All results below come from a machine-learned surrogate that estimates what the named method would give; none is a calculation or measurement. Some random noise has been added.

For Sc at an interstitial site at the Si(111) face beneath a layer of Cr (remark: an idealized interface), ML-r²SCAN gives the bulk-to-interface transfer energy (dopant energy at the best interface site minus that in the semiconductor) as -2.32 eV.
Here the dopant segregation energy (positive if the dopant prefers the semiconductor interior to every interface site) for the Zr interstitial at an interface site in the ScNiGa2/Si(001) stack (remark: an idealized interface) is given by ML-r²SCAN as -2.7 eV.
System: substitutional Bi on the Si site at the junction of RhSi and Si(110) (remark: an idealized interface); functional: ML-r²SCAN; minimum segregation energy (interface minus semiconductor interior, at the most favourable site): -0.71 eV.
Note on an interface between a-Lu0.8Nb0.2O1.7 and Ge(001) containing substitutional B (remark: an idealized interface; a learned potential made the glass): segregation energy (energy change on moving the dopant from inside the semiconductor to its most stable interface site) with ML-r²SCAN is -1.4 eV.
Q: What is the ML-r²SCAN minimum segregation energy (interface minus semiconductor interior, at the most favourable site) for a single Sc interstitial at the Si(110) face beneath a layer of Ti (remark: an idealized interface)? A: -3.2 eV.
Here the segregation energy (negative when the best interface site is more stable than a site inside the semiconductor) for Cu (fcc) on Si(110) with the N_Si substitutional defect at the interface (remark: an idealized interface) is given by ML-r²SCAN as -2.01 eV.
With ML-r²SCAN, the segregation energy per atom (most stable interface position minus a position inside the semiconductor) for In at a site normally held by Ge where La2Ni3 (relaxed from COD 1540869) meets Ge(110) (remark: an idealized interface) is -0.79 eV.
We consider one Sc atom in an interstitial position at the PtSi/SiGe(110) interface (remark: an idealized interface), for which the ML-r²SCAN segregation energy (dopant energy at the best interface site minus that inside the semiconductor) is -3.3 eV.
If you need the bulk-to-interface segregation energy for Cu at an interstitial site at the boundary between SiGe(001) and a film of RhSi (remark: an idealized interface), ML-r²SCAN gives about -1.77 eV.
The ML-r²SCAN solute segregation energy (energy with the dopant at its preferred interface site less that with it in the semiconductor) for an extra Mn atom between lattice sites in the interfacial region of Mo/Si(110) (remark: an idealized interface) is -2.5 eV.
[ML-r²SCAN] The interface segregation energy (referenced to the dopant inside the semiconductor, negative if the best interface site attracts it) for a single Fe interstitial at the Pt2Si/SiGe(110) interface (remark: an idealized interface) is about -2.10 eV.
In the ML-r²SCAN description of the Zn-on-Ge substitution at the junction of Ni3Ge and Ge(001) (remark: an idealized interface), the dopant segregation energy (best interface site relative to the semiconductor interior, negative if the interface is preferred) is about -0.89 eV.
[ML-r²SCAN] The solute segregation energy (energy with the dopant at its preferred interface site less that with it in the semiconductor) for substitutional Be at the boundary between Ge(110) and a film of NbIr3 (remark: an idealized interface) is -1.4 eV.
The table lists the ML-r²SCAN segregation energy (minimum dopant energy over interface sites minus its energy within the semiconductor) for Be substituting for Si at the junction of Sb and Si(001) (remark: an idealized interface) as about -1.0 eV.
Property: dopant segregation energy (positive if the dopant prefers the semiconductor interior to every interface site); system: an interface between a-Y0.6B0.4O1.5 and Si(001) containing the Co interstitial (remark: an idealized interface; a learned potential made the glass); ML-r²SCAN value: -0.39 eV.
ML-r²SCAN predicts the bulk-to-interface segregation energy for the Au_i defect in the interfacial region of Pt/Ge(110) (remark: an idealized interface) to be -1.78 eV.
Q: What is the ML-r²SCAN interface segregation energy (lowest-energy interface site minus semiconductor bulk site) for substitutional Bi at the Si(001) face beneath a layer of a-Al2Hf2O7 (remark: an idealized interface; a learned potential made the glass)? A: -0.3 eV.
